Estimated by a model fitted to DFT

BeS(110) grown on Se(10-10); ML-predicted r²SCAN+rVV10; work of interfacial separation 0.27 J m-2
R-3m KLaO2(0001) on Fm-3m Mg2Si(111); ML-predicted r²SCAN+rVV10; work of interfacial separation 0.2 J m-2